Values estimated by a neural network (not simulated directly):

compound, space group, method, electron DOS effective mass [m0]
Hf7WP16O56, "P1, No. 1", ML-r²SCAN, 13
C22H28MgN2O10, P-1, ML-r²SCAN+rVV10, 8
H2WCl4F2, "C2/m, No. 12", ML-r²SCAN+U+rVV10, 8
PaY2Tl2Se6, "C2/m, No. 12", ML-r²SCAN+rVV10, 4